Rough figures, taken from calculations and perturbed at random

crystal, space group, case, method, remark, result
α-quartz SiO2, P3221, As on Si's site next to interstitial O, approximate HSE, -, binding energy (positive if they attract) (between neutral defects) 2.6 eV
monoclinic hafnium oxide, No. 14, C-Ti pair (C_{O}–Ti_{Hf}), approximate HSE, -, binding energy (positive if they attract) (C_O(+4) + Ti_Hf(0) → C_O–Ti_Hf(+4)) 0.94 eV
zinc-blende ZnSe, -, Li-N pair (Li_{Zn}–N_{Se}), approximate HSE, -, binding energy (positive if they attract) (Fermi level at the conduction band's bottom) -0.67 eV
wurtzite AlN, P63mc, Ca on Al's site next to a vacancy of N, approximate HSE, -, transition level above valence band (-1/-2) 5.23 eV
m-zirconia, -, Ca-Ga pair (Ca_{Zr}–Ga_{Zr}), approximate HSE, -, binding energy (positive if they attract) (Ca_Zr(-2) + Ga_Zr(-1) → Ca_Zr–Ga_Zr(-3)) 0.22 eV
hafnon (hafnium silicate), -, F-P pair (F_{O}–P_{Si}), approximate HSE, -, binding energy (positive if they attract) (Fermi level at mid-gap) -1.26 eV
zinc-blende SiGe, F-43m, "B on Si's site next to Ga on Si's site, an ordered alloy", approximate HSE, B_Si–Ga_Si(-2) can rearrange into a lower defect; B_Si(-1) can rearrange into a lower defect, binding energy (positive if they attract) (B_Si(-1) + Ga_Si(-1) → B_Si–Ga_Si(-2)) 0.11 eV
α-quartz germanium dioxide, -, "diffusion of interstitial Pt, q=+2", approximate r²SCAN, -, migration barrier (along [0 0 1]) 1.21 eV
MgO, Fm-3m, Ga on Mg's site next to Li on Mg's site, approximate HSE, -, binding energy (positive if they attract) (Ga_Mg(+1) + Li_Mg(-1) → Ga_Mg–Li_Mg(0)) 0.58 eV
cubic Y2O3, Ia-3, Ge on Y's site next to Ge on Y's site, approximate HSE, some electrons of Ge_Y–Ge_Y(-4) may be the host's own; the host may rearrange around Ge_Y–Ge_Y(-4), transition level above valence band (-2/-4) 5.11 eV
hexagonal lanthanum oxide, -, Ge-Ge pair (Ge_{La}–Ge_{La}), approximate HSE, -, binding energy (positive if they attract) (Fermi level at mid-gap) -0.33 eV
anatase titanium dioxide, No. 141, Al-Mg pair (Al_{Ti}–Mg_{Ti}), approximate HSE, the host may rearrange around Al_Ti–Mg_Ti(0), transition level above valence band (0/-3) 1.59 eV
cubic indium oxide, -, Al-Mg pair (Al_{In}–Mg_{In}), approximate HSE, -, binding energy (positive if they attract) (Al_In(0) + Mg_In(0) → Al_In–Mg_In(0)) 0.22 eV
zinc-blende boron nitride, -, "diffusion of interstitial Sb, q=-1", approximate HSE, -, migration barrier (in all three dimensions) 5.43 eV
β-gallium oxide, -, "diffusion of interstitial Zn, q=+2", approximate HSE, -, migration barrier (along [0 1 0]) 0.29 eV
wurtzite zinc oxide, -, In-S pair (In_{Zn}–S_{O}), approximate HSE, -, binding energy (positive if they attract) (between neutral defects) -0.46 eV
4H-silicon carbide, -, Cl-vacancy pair (Cl_{C}–V_{C}), approximate HSE, Cl_C–v_C(+1) has rearranged away from the named sites; Cl_C–v_C(0) has rearranged away from the named sites, transition level below conduction band (+1/0) 0.51 eV
diamond cubic silicon, No. 227, In-vacancy complex (In_{Si}–V_{Si}), approximate HSE, -, binding energy (positive if they attract) (Fermi level at the valence band's top) 2.12 eV
alpha-alumina, -, F-Zr pair (F_{O}–Zr_{Al}), approximate HSE, -, transition level above valence band (-1/-2) 7.77 eV
Sc2O3, Ia-3, "Zn migration by the interstitial mechanism, bixbyite, charge +2", approximate HSE, -, migration barrier (in all three dimensions) 1.07 eV
diamond-cubic germanium, -, "O–vacancy pair moving on the Ge sublattice, q=0", approximate HSE, "At the lowest form or the saddle a carrier is only weakly bound, and spreads over much of the supercell", migration barrier (in all three dimensions) 1.04 eV
C, Fd-3m, O on C's site next to O on C's site, approximate HSE, -, binding energy (positive if they attract) (O_C(0) + O_C(+1) → O_C–O_C(+1)) 5.26 eV
wurtzite gallium nitride, -, Li-Mg pair (Li_{Ga}–Mg_{Ga}), approximate HSE, -, transition level above valence band (-1/-2) 1.48 eV
zinc-blende gallium arsenide, -, O-Si pair (O_{As}–Si_{Ga}), approximate HSE, O_As–Si_Ga(-2) has rearranged away from the named sites, transition level above valence band (0/-2) 1.23 eV
HfZrO4, Pc, "vacancy of O next to interstitial H, an ordered alloy", approximate HSE, -, binding energy (positive if they attract) (Fermi level at the host's own trapped hole's level) -0.09 eV
cubic indium phosphide, No. 216, O-vacancy pair (O_{P}–V_{P}), approximate HSE, the host may rearrange around O_P–v_P(+2), binding energy (positive if they attract) (O_P(+1) + v_P(+1) → O_P–v_P(+2)) 0.42 eV
BeO, P63mc, "S migration by the vacancy mechanism, wurtzite, on O's site, paired with a vacancy of O, charge +2", approximate HSE, -, migration barrier (within the (0 0 1) plane) 3.27 eV
zircon-type ZrSiO4, -, Al-F pair (Al_{Si}–F_{O}), approximate HSE, -, transition level above valence band (0/-1) 6.12 eV
disilicon dinitride oxide (Si2N2O), No. 36, oxygen divacancy (V_{O}–V_{O}), approximate HSE, v_O–v_O(+4) may not be converged, transition level above valence band (+4/+2) 0.45 eV
IGZO (InGaZnO4), No. 10, "Zn-H pair (Zn_{Ga}–H_{i}), an ordered alloy", approximate HSE, -, transition level above valence band (+1/0) -0.03 eV
rhombohedral lanthanum aluminate, -, Mg-N pair (Mg_{Al}–N_{O}), approximate HSE, -, transition level above valence band (+4/+3) 0.12 eV
2H-molybdenum disulfide, No. 194, C-C pair (C_{S}–C_{S}), approximate HSE, -, binding energy (positive if they attract) (C_S(0) + C_S(0) → C_S–C_S(0)) 1.04 eV